Estimated by a model fitted to DFT

Formula & Symmetry & Case & Theory & Remark & Result \\
\hline
zinc-blende ZnS & F-43m, #216 & substitutional W on the Zn site paired with interstitial S & surrogate HSE06 hybrid DFT & - & association energy (isolated defects minus complex) for W(Zn)^{2+} + S(i)^{0} -> (W(Zn)–S(i))^{2+} 0.76 eV \\
bixbyite indium sesquioxide & Ia-3, #206 & O-on-In antisite defect paired with substitutional Ta on the In site & estimated HSE06 hybrid DFT & - & association energy (isolated defects minus complex) for neutral defects 1.88 eV \\
zinc-blende GaAs & F-43m & interstitial F next to interstitial H & ML-estimated HSE06 hybrid DFT & - & association energy (isolated defects minus complex) for EF at the VBM 0.51 eV \\
wurtzite aluminium nitride & P63mc, #186 & substitutional Sr on the Al site paired with substitutional Ti on the Al site & ML-estimated HSE06 hybrid DFT & - & association energy (isolated defects minus complex) for Sr(Al)^{0} + Ti(Al)^{1+} -> (Sr(Al)–Ti(Al))^{1+} 0.42 eV \\
HfZrO4 & Pc & B on Zr's site next to Sb on Zr's site, an ordered alloy & ML-predicted HSE06 hybrid DFT & shallow levels aren't counted & (2−/4−) charge transition level above the VBM 5.39 eV \\
wurtzite GaN & P63mc & Al on Ga's site next to La on Ga's site & surrogate HSE06 hybrid DFT & - & association energy (isolated defects minus complex) for EF at the CBM 0.07 eV \\
4H-carborundum & P63mc, #186 & substitutional Mn on the C site paired with substitutional S on the C site & ML-HSE06 hybrid DFT & - & association energy (isolated defects minus complex) for Mn(C)^{1-} + S(C)^{0} -> (Mn(C)–S(C))^{1-} 0.57 eV \\
cubic yttrium(III) oxide & - & substitutional Ti on the Y site paired with substitutional Zn on the Y site & ML-predicted HSE06 hybrid DFT & - & association energy (isolated defects minus complex) for Ti(Y)^{1-} + Zn(Y)^{1-} -> (Ti(Y)–Zn(Y))^{2-} 0.14 eV \\